{"formula": "NbAl6N", "sg": "P4/mmm", "xc": "ML-DFT (r2SCAN)", "bulk modulus B [GPa]": 130}
{"formula": "SrSn(010)/monoclinic ZrO2(111)", "xc": "ML-r²SCAN+rVV10 with HSE06 band edges", "remark": "this method failed a lab check", "Schottky barrier Φ_n [eV]": 0.44}